Estimates from a network trained on simulations for materials that may not exist (not simulated directly).

K2ZnMnF6 [No. 225] was studied in ML-r²SCAN+U shifted to the HSE06 gap, where its ideal solar cell efficiency for a 0.5 μm thick absorber with direct absorption only equals 0.0 %.
Within ML-r²SCAN shifted to the HSE06 gap, BaBiInO4 [No. 14] is found to have an ideal solar cell efficiency for a 0.5 μm thick absorber with direct absorption only of 0.5 %.
Within ML-r²SCAN shifted to the HSE06 gap with spin–orbit coupling, Na2U2SiO8F2 [No. 141] is found to have an ideal solar cell efficiency for a 0.5 μm thick absorber with direct absorption only of 0.4 %.
Within ML-r²SCAN+rVV10 shifted to the HSE06 gap, CaGaBSe4 [No. 12] is found to have an ideal solar cell efficiency for a 0.5 μm thick absorber with direct absorption only of 5.0 %.
Within ML-r²SCAN+rVV10 shifted to the HSE06 gap, BiI5Br6 [No. 2] is found to have an ideal solar cell efficiency for a 0.5 μm thick absorber with direct absorption only of 15.1 %.
Within ML-r²SCAN shifted to the HSE06 gap, Ba2CaSn2F14 [No. 15] is found to have an ideal solar cell efficiency for a 0.5 μm thick absorber with direct absorption only of 0.0 %.
Sr3Ga2MoO9 [No. 164] was studied in ML-r²SCAN shifted to the HSE06 gap, where its ideal solar cell efficiency for a 0.5 μm thick absorber with direct absorption only equals 2.1 %.
Zn4Si10O23F2 [No. 18] was studied in ML-r²SCAN shifted to the HSE06 gap, where its ideal solar cell efficiency for a 0.5 μm thick absorber with direct absorption only equals 0.0 %.
Within ML-r²SCAN+rVV10 shifted to the HSE06 gap, Cd3ZnTe4 [No. 31] is found to have an ideal solar cell efficiency for a 0.5 μm thick absorber with direct absorption only of 25.2 %.
Within ML-r²SCAN+rVV10 shifted to the HSE06 gap, C10H14Cl2MnSc2O2 [No. 2] is found to have an ideal solar cell efficiency for a 0.5 μm thick absorber with direct absorption only of 0.1 %.
Rb3Bi(AsO4)2 [No. 164] was studied in ML-r²SCAN shifted to the HSE06 gap, where its ideal solar cell efficiency for a 0.5 μm thick absorber with direct absorption only equals 0.0 %.
Rb2CeGe3O9 [Aem2] was studied in ML-r²SCAN shifted to the HSE06 gap, where its ideal solar cell efficiency for a 0.5 μm thick absorber with direct absorption only equals 0.0 %.
K3Na2PbF9 [P-3m1] was studied in ML-r²SCAN shifted to the HSE06 gap, where its ideal solar cell efficiency for a 0.5 μm thick absorber with direct absorption only equals 0.1 %.
Within ML-r²SCAN+rVV10 shifted to the HSE06 gap, Tl2SiS4 [No. 12] is found to have an ideal solar cell efficiency for a 0.5 μm thick absorber with direct absorption only of 5.2 %.
Within ML-r²SCAN+rVV10 shifted to the HSE06 gap, AcLiTeS [No. 166] is found to have an ideal solar cell efficiency for a 0.5 μm thick absorber with direct absorption only of 1.7 %.
Within ML-r²SCAN+rVV10 shifted to the HSE06 gap, BaZnSi3GeSe13 [No. 43] is found to have an ideal solar cell efficiency for a 0.5 μm thick absorber with direct absorption only of 8.3 %.